Machine-learning estimates, not calculations

| compound | symmetry | system | functional | remark | result |
|---|---|---|---|---|---|
| CaF2 | Fm-3m | Au migration by the interstitial mechanism, fluorite-type, charge +2 | estimated r2SCAN | - | migration barrier 1.95 eV |
| GaAs | - | Sb_Ga-In_Ga pair | estimated HSE06 | - | E_bind (isolated defects minus complex) for In_Ga^{0} + Sb_Ga^{2+} -> (In_Ga-Sb_Ga)^{2+} -0.02 eV |
| ferroelectric orthorhombic HfO2 | - | Sn_Hf-Hf_O pair | estimated HSE06 | - | E_bind (isolated defects minus complex) for neutral defects 1.6 eV |
| SrTiO3 | I4/mcm | H migration by the interstitial mechanism, tetragonal, charge -1 | estimated HSE06 | - | migration barrier 0.92 eV |
| alpha-quartz SiO2 | - | Cr_i-Sn_Si pair | ML-predicted HSE06 | shallow levels aren't counted | Ec − ε(0/1+) 4.01 eV |
| ZnSe | - | migration of the cobalt interstitial, q = +1 | ML-predicted r2SCAN | - | migration barrier 0.38 eV |
| ZnTe | F-43m | P on Te's site next to interstitial Fe | surrogate HSE06 | shallow levels aren't counted | ε(0/1+) − Ev 0.67 eV |
| wurtzite GaN | P63mc | interstitial Be next to interstitial Mn | ML-HSE06 | - | E_bind (isolated defects minus complex) for Be_i^{2+} + Mn_i^{1+} -> (Be_i-Mn_i)^{3+} -0.55 eV |
| InP | - | C_P-As_In pair | ML-predicted HSE06 | - | E_bind (isolated defects minus complex) for neutral defects 1.49 eV |
| Si2N2O | No. 36 | Fe_i-B_Si pair | surrogate HSE06 | shallow levels aren't counted | ε(0/1+) − Ev 1.67 eV |
| c-In2O3 | - | H_i-S_O pair | ML-predicted HSE06 | shallow levels aren't counted | ε(1+/3+) − Ev 1.24 eV |
| cubic Sc2O3 | No. 206 | V_Sc-Ca_Sc pair | ML-estimated HSE06 | - | E_bind (isolated defects minus complex) for EF at midgap -0.64 eV |